Q: What does ML-r2SCAN give for Zn2Ir4GaSi3 (zinc iridium gallium silicide) (P-4m2, No. 115)?
A: The interconnect figure of merit ρλ is 15.2 ×10⁻¹⁶ Ω m².

Q: What does ML-r2SCAN+rVV10 give for P63/mmc Zr(0001) on Im-3m Cs(100)?
A: The work function difference (Zr minus Cs) is 2.44 eV.

Q: What does ML-r2SCAN give for intermetallic Nb14RhGa (Cmmm, No. 65)?
A: The visible light transmittance of a 10 nm film is 18.4 %.

Q: What does ML-r2SCAN give for MnRh3S4 (manganese rhodium sulfide) (P-43m, No. 215)?
A: The DOS at the Fermi level is 0.66 per eV per atom.

Task: estimate the ML-r2SCAN result for Fe8BeB15 (iron beryllium boride) (Amm2, No. 38).
Answer: solar absorptance αs (opaque) 48.9 %

Task: estimate the ML-r2SCAN result for IrMg3Te4 (iridium magnesium telluride) (P4/mmm, No. 123).
Answer: longitudinal speed of sound 3.95 km/s

Task: estimate the ML-r2SCAN result for Zr2NbRh4As3 (zirconium niobium rhodium arsenide) (P-4m2, No. 115).
Answer: R(633 nm) 50.9 %

Q: What does ML-r2SCAN+rVV10 with HSE06 band edges give for Cu (110) [Fm-3m]/RbLaS2 (0001) [R-3m] (remark: this method failed a lab check)?
A: The hole injection barrier is 0.39 eV.

Q: What does ML-r2SCAN+rVV10 give for La4AsTe3 (Pm-3m, No. 221)?
A: The R(550 nm) is 20.3 %.

Task: estimate the ML-r2SCAN+U result for a neutral Gd vacancy in Gd4Cd3GeO12 (Pnma) (Gd-rich).
Answer: net magnetic moment change Δμ 4.40 Bohr magnetons

Task: estimate the ML-r2SCAN result for intermetallic TiMo2Nb6 (C222, No. 21).
Answer: imaginary part of the interband dielectric function at 0.5 eV 130

Task: estimate the ML-r2SCAN+U result for MnGe3Br8 (R-3m).
Answer: CB1–CB2 separation within the CBM spin channel 0.20 eV

Q: What does ML-r2SCAN give for intermetallic ScAg6Al6 (Immm, No. 71)?
A: The width of the energy range where the principal components of Re ε differ in sign is 0.000 eV.

Q: What does ML-r2SCAN+rVV10 with HSE06 band edges give for N at the S position in GeS (Pnma, No. 62) (in the growth that favours it most) (remark: further charges may be stable)?
A: The ΔEf(q = -1) with the Fermi energy at the VBM is 2.53 eV.

Q: What does ML-r2SCAN+U give for Cu2AlFe3(PO4)6 (R3, No. 146)?
A: The mn* parallel to the (001) plane is 7.1 m₀.

Q: What does ML-r2SCAN+rVV10 give for Fm-3m LaMg3(110) on P63mc BeO(10-10)?
A: The interfacial dipole energy is 0.44 eV.